Calculated results with some random noise added

{"compound": "4H-SiC", "space_group": "P63mc", "system": "B on C's site next to Ga on Si's site", "method": "approximate HSE06", "binding energy (positive if they attract) (Fermi level at the conduction band's bottom) [eV]": -0.84}